Surrogate-model predictions

{"formula": "monoclinic HfO2", "case": "N_i–F_i pair", "xc": "ML-DFT-HSE06", "binding energy (neutral defects, energy released on pairing) [eV]": 2.26}
{"formula": "α-Al2O3", "sg": "R-3c", "case": "vacancy of Al next to interstitial Cu", "xc": "ML-predicted DFT-HSE06", "binding energy (neutral defects, energy released on pairing) [eV]": 11.5}